Sb (space group R-3m, no. 166), single silicon impurity atom by ML-r2SCAN+rVV10 → heat of solution from its element 0.7 eV
amorphous (In2O3)0.685(Al2O3)0.117(SnO2)0.198 by ML-r2SCAN+rVV10 (remark: a learned potential made the glass) → Young's modulus 114 GPa
Zr2Sb (space group P-62m, no. 189) by ML-r2SCAN (remark: without LO-TO splitting) → highest zone-center phonon frequency 234 cm⁻¹
amorphous SiO2/HfO2 with a mixed-oxide dipole layer (50% P, 50% Ho) by ML-r2SCAN (remark: a learned potential made the glass; this method failed a lab check; the HfO2 is largely crystalline) → threshold shift -0.31 V
Mn2Ba2Sb2O (space group P6_3/mmc, no. 194) by ML-r2SCAN+rVV10 and PBEsol+U → static dielectric constant 16
ZrI2 (space group P6_3/mmc, no. 194) by ML-HSE06, on the structure from r2SCAN+D4 → electronic permittivity in HSE06 10
R-3c Al2O3(01-12) on Pnma MgZrO3(010), fit 2 by ML-r2SCAN+rVV10 (remark: this method failed a lab check) → work of separation 2.7 J/m²
Co80Nb10Ni10 glass by ML-r2SCAN (remark: a learned potential made the glass; the modulus is about 15% above a fully relaxed glass's) → Young's modulus 158 GPa
amorphous Hf35Zr34Si17Ta14 oxide by ML-r2SCAN+rVV10 (remark: a learned potential made the glass) → formation energy -3.5 eV/atom
film of Cu (111) on Si2N2O (010) (sinoite type) by ML-r2SCAN+rVV10 with HSE06 band edges → electron barrier 4.2 eV
PdGa5 contact to 3C-SiC (110) by ML-r2SCAN → interface energy 1.7 J/m²
(40-3) TaInCa2O6 surface (space group C2/m, no. 12), from the bulk band edges by ML-HSE06 → ionization potential 7.6 eV
SnNaCsS3 (space group C2/c, no. 15) by ML-r2SCAN+rVV10 → mean electron effective mass 0.5 electron masses
LaGa2 on CdS(0001) by ML-r2SCAN → interface energy -1.2 J/m²
amorphous (B2O3)0.449(WO3)0.551 by ML-r2SCAN+rVV10 (remark: a learned potential made the glass) → formation energy -2.3 eV/atom
Sc8Sb6PdS3 (space group P21/c) by ML-r2SCAN → formation energy -1.4 eV per atom
ClO2PF6 (space group P2/c, no. 13) by ML-r2SCAN+rVV10 → hole mass 20 m_e
amorphous (Ta2O5)0.481(SiO2)0.296(ZrO2)0.222 by ML-r2SCAN+rVV10 (remark: a learned potential made the glass) → formation energy -3.1 eV/atom
AgGa (space group Pmmn) by ML-r2SCAN → formation energy 0.0 eV per atom
(110) Ta21Mn2B6 surface (space group Fm-3m, no. 225) by ML-r2SCAN → surface energy 3.0 J/m²
MgAg2SiSe4 (space group I-4, no. 82) by ML-r2SCAN → electronic permittivity by r2SCAN 6.2
In0.1875Al0.8125As0.3125Sb0.6875/AlAs1−xSbx (x = 0.6875) interface (substrate: InAs0.625P0.375(110)) by ML-HSE06 with spin–orbit coupling (remark: this method failed a lab check) → hole barrier from the first layer into the second 0.1 eV
Ni3Cr2Dy4O12 (space group Fd-3m, no. 227) by ML-PBEsol+U → static dielectric constant 17
HgK2SiTe4 (space group P-1, no. 2) by an ML model of an optimally tuned hybrid with spin-orbit coupling → estimated band gap 2.1 eV
AgZn2GaTe4 (space group I-42m) by ML-r2SCAN+rVV10 → mean lattice thermal conductivity with one isotope of each element at 300 K by the Boltzmann equation in r2SCAN 4 W/(m K)
Rh (100)/1L-PtSe2 contact by ML-r2SCAN+rVV10 → unrelaxed work of separation 1.9 J/m²
Ag2CdGeTeS3 (space group Cm), P on S's site by ML-HSE06 (remark: further charges may be stable) → transition level above valence band (0/-1) 0.6 eV
(101) GaTiRh2 surface (space group I4/mmm, no. 139) by ML-RPBE → adsorption energy of Cl by RPBE -1.6 eV
Hf4InS8 (space group R-3m, no. 166) by ML-PBEsol → resistivity at 300 K 81 μΩ cm
film of Pb (111) on LiYF4 (112) (scheelite type) by ML-r2SCAN+rVV10 (remark: this method failed a lab check) → work of separation 0.3 J/m²
TiGaInF6 (space group C2, no. 5) by ML-r2SCAN+U → mean electron effective mass 23 electron masses